Surrogate-model predictions

Be on C's site next to O on C's site in 4H-SiC was studied in surrogate HSE06, where its binding energy of the pair in charge state -1 equals 1.52 eV.
The I interstitial [+3] in θ-Al2O3 was studied in estimated r2SCAN, where its migration barrier equals 1.23 eV.